A fitted model's guesses for real and hypothetical materials (not simulated directly).

rhombohedral Lu2Sc2O4(OH)2S (space group R-3m) | ML-vdW-DF-cx | energy of formation -2.90 eV per atom